Estimated by a model fitted to DFT

With estimated r²SCAN+rVV10, we obtain for I-4 ZnAl2Se4(100) on R-3m CaCN2(01-12) a work of interfacial separation of 0.23 J m-2.